Surrogate-model predictions

{"compound": "3C-SiC", "space_group": "F4̄3m", "system": "F–Cd defect pair (F_C–Cd_C)", "method": "estimated HSE06", "remark": "shallow levels aren't counted", "transition level below conduction band (+1/0) [eV]": 0.62}
{"compound": "antiferrodistortive SrTiO₃", "system": "La–Fe defect pair (La_Sr–Fe_Sr)", "method": "ML-HSE06", "binding energy (positive if they attract) (Fe_Sr(-1) + La_Sr(+1) → Fe_Sr–La_Sr(0)) [eV]": -0.06}
{"compound": "CaF2", "space_group": "Fm-3m", "system": "Te migration by the vacancy mechanism, fluorite-type, on F's site, paired with a vacancy of F, charge +2", "method": "ML-estimated r²SCAN", "migration barrier [eV]": 2.14}
{"compound": "corundum (Al₂O₃)", "system": "C–vacancy defect pair (Cᵢ–Vac_Al)", "method": "ML-HSE06", "remark": "shallow levels aren't counted", "transition level above valence band (-2/-3) [eV]": 5.77}
{"compound": "zircon-type HfSiO₄", "system": "Si–Sc defect pair (Si_Hf–Sc_Hf)", "method": "surrogate HSE06", "binding energy (positive if they attract) (between neutral defects) [eV]": 0.62}
{"compound": "cubic ZnSe", "system": "N–Al defect pair (Nᵢ–Al_Zn)", "method": "ML-estimated HSE06", "binding energy (positive if they attract) (Fermi level at the valence band's top) [eV]": -0.18}
{"compound": "bixbyite In₂O₃", "space_group": "Ia3̄", "system": "Fe–Be defect pair (Fe_In–Be_In)", "method": "estimated HSE06", "binding energy (positive if they attract) (Be_In(+1) + Fe_In(0) → Be_In–Fe_In(+1)) [eV]": 0.37}
{"compound": "h-BN", "space_group": "P63/mmc", "system": "Hf on B's site next to interstitial Cu", "method": "ML-predicted HSE06", "binding energy (positive if they attract) (Hf_B(0) + Cu_i(-1) → Hf_B–Cu_i(-1)) [eV]": 1.87}
{"compound": "monoclinic HfO₂", "space_group": "P2₁/c", "system": "Lu–Al defect pair (Lu_Hf–Al_Hf)", "method": "ML-HSE06", "remark": "shallow levels aren't counted", "transition level above valence band (0/-2) [eV]": 1.43}
{"compound": "ordered Hf₀.₅Zr₀.₅O₂", "space_group": "Pc", "system": "Sc–Li defect pair (Sc_Hf–Li_Hf), ordered alloy phase", "method": "ML-predicted HSE06", "remark": "shallow levels aren't counted", "transition level above valence band (0/-1) [eV]": 1.16}
{"compound": "cubic Y₂O₃", "system": "Cl–Si defect pair (Clᵢ–Si_Y)", "method": "ML-HSE06", "binding energy (positive if they attract) (between neutral defects) [eV]": 3.39}
{"compound": "α-quartz SiO2", "space_group": "P3221", "system": "As on O's site next to interstitial K", "method": "ML-estimated HSE06", "binding energy (positive if they attract) (between neutral defects) [eV]": 5.05}